# Neural-network predictions for real and hypothetical materials

| Crystal | Symmetry | System | Theory | Remark | Result |
|---|---|---|---|---|---|
| Ag2Fe2TeS3 | C2 | - | ML-r2SCAN | - | isotopically pure average lattice thermal conductivity at room temperature (r2SCAN, BTE) 0.72 W/(m·K) |
| AuCr3O2 | P63/mmc | (10-10) surface | ML-r2SCAN | - | OH adsorption energy using the regularized-restored SCAN (r²SCAN) functional -1.28 eV |
| CuGe2 | Fm-3m | (331) slab | ML-r2SCAN | - | electron work function 4.55 eV |
| HfSi2NiGeIr2 | Pnma | - | ML-r2SCAN, quasi-harmonic to first order | - | α_V/3 at room temperature (r2SCAN) 7.9 ppm/°C |
| Cs2CaNb6Cl18 | R-3 | - | ML-HSE06 | - | estimated band gap 1.65 eV |
| sodium tetrasilicate | P6_3/m | (11-20) slab | ML-r2SCAN | - | ionization energy 6.42 eV |
| WNi5Cu2 | I4/mmm | (001) slab | ML-RPBE | - | ΔE_OH* (RPBE) -0.02 eV |
| holmium orthovanadate | Cmcm | O_i | ML-r2SCAN with HSE06 band edges | further charges may be stable; 4f levels left out | (0/1-) charge transition level above the VBM 2.94 eV |
| ZnMoO4·H2O | P-1 | Mo_Zn | ML-HSE06 | further charges may be stable | (1+/0) charge transition level above the VBM 4.41 eV |
| Pr5GeSi2 | I4/mcm | - | ML-r2SCAN | - | orientation-averaged linear expansion coefficient α(300 K) 11.8 ppm/°C |
| Zr3Au deposited on O-terminated diamond(001) | - | - | ML-r2SCAN with HSE06 band edges | this method failed a lab check | electron barrier height 3.28 eV |
| beta-bismuth trioxide | - | Li_i | ML-HSE06 | further charges may be stable | (1+/0) charge transition level above the VBM 2.69 eV |
| diarsenic pentoxide | C2/c | (001) slab | an ML model of the study of adsorption in HSE06 (starting from r2SCAN+rVV10's structures) | - | E_ads of CO (HSE06) -0.41 eV |
| Se2CrO7 | Pmn21 | - | ML-r2SCAN+rVV10 | - | bulk modulus 32.0 GPa |
| film of PrHg(110) on CaMg2Sb2(0001) | - | - | ML-r2SCAN+rVV10 | this method failed a lab check | work of separation 1.17 J m-2 |
| NaInP2Se6 | P-31c | - | ML-r2SCAN | - | ΔH_f -0.54 eV/atom |